Approximate values: calculated results with some random noise added.

We report the approximate r²SCAN E_m in the (0 0 1) plane for O migration by the vacancy mechanism in WSe2 (P63/mmc, bulk 2H, on Se's site, paired with a vacancy of Se, charge 0) as about 3.79 eV.
Within approximate r²SCAN+rVV10 with HSE06 band edges, the hole barrier from Ar into GdAlO₃ for Fm-3m Ar(110) on Pnma GdAlO3(100) (remark: 4f levels left out) comes to about -4.04 eV.
For S for Ge in the film (site 1, with 3 Ge and 1 Si as neighbours) at a contact of amorphous Ti0.50(Si,Ge)0.50 on Si0.5Ge0.5, sample 17, the Φ_Bn shift at the approximate r²SCAN (VASP, relaxed) level of theory is about -0.4 eV.
Note that the approximate r²SCAN energy of the lowest-lying structure found with net charge -3 and pair distance 4.76 Å, referenced to the closest pair for Al on Sn's site next to Zn on Sn's site in rutile SnO2 (P42/mnm) is about -0.3 eV.
Next is the In₀.₅Ga₀.₅As/AlAs₀.₆₂₅Sb₀.₃₇₅ interface on a (001) InP substrate, where approximate HSE06+SOC puts the electron barrier from In₀.₅Ga₀.₅As into AlAs₀.₆₂₅Sb₀.₃₇₅ at 0.9 eV.
Turning to Si_Al or Si_Ga at the Al₀.₂₅Ga₀.₇₅N/GaN(0001) interface (areal density 2.85 × 10¹⁴ cm⁻²), the approximate r²SCAN E(Ga site, bulk GaN) − E(main interface site) amounts to about -0.04 eV.
If you need the Φ_Bn shift for C for Ge in the film (site 17, with 5 Ti, 1 Ge and 3 Si as neighbours) at a contact of amorphous Ti0.50(Si,Ge)0.50 on Si0.5Ge0.5, wide sample 3, approximate r²SCAN (VASP, relaxed) gives about 0.0 eV.
We report the approximate r²SCAN impurity segregation energy (interface minus bulk GaN) for interstitial Cu at the Al₀.₂₅Ga₀.₇₅N/GaN(0001) interface (areal density 2.85 × 10¹⁴ cm⁻²) as about -0.08 eV.
Next is Al0.75Ga0.25As/AlP0.875Sb0.125 on GaAs0.25P0.75(110), where approximate HSE06+SOC puts the electron barrier from Al₀.₇₅Ga₀.₂₅As into AlP₀.₈₇₅Sb₀.₁₂₅ at -0.27 eV.
Result for a substitutional As impurity (Ge or Si site) at the Si₀.₇₅Ge₀.₂₅-on-Si(001) interface (areal density 1.69 × 10¹⁴ cm⁻²) (remark: the alloy is an ordered stand-in), approximate HSE level, E(Ge site, bulk Si₀.₇₅Ge₀.₂₅) − E(main interface site): -0.02 eV.
If you need the (+1/0) level relative to the valence band maximum for Sr_{La}-Hᵢ in rhombohedral lanthanum aluminum oxide (R3̄c, No. 167), approximate PBE0 gives about 0.71 eV.
Going by approximate r²SCAN, the strongest segregation energy for Ta dissolved in Rh at 550 K should be -0.1 eV.
Approximate r²SCAN predicts the impurity segregation energy (interface minus bulk In₀.₅Ga₀.₅P) for Be in place of Al, Ga or In at the interface of In0.5Al0.5P on In0.5Ga0.5P(001) (1.55×10¹⁴ per cm²) to be about 0.11 eV.
In approximate HSE, the three-dimensional migration energy associated with Sn migration by the interstitial mechanism in Sc2O3 (Ia-3, bixbyite, charge +4) is about 2.4 eV.
Approximate HSE06+SOC hole barrier from CdS into Hg₀.₃₇₅Mg₀.₆₂₅S for the CdS/Hg₀.₃₇₅Mg₀.₆₂₅S interface on a (001) ZnSe substrate: 0.1 eV.
Approximate HSE barrier to migration in the [0 0 1] direction for Sn hopping between interstitial positions in orthorhombic disilicon dinitride oxide (q=+2): about 1.03 eV.
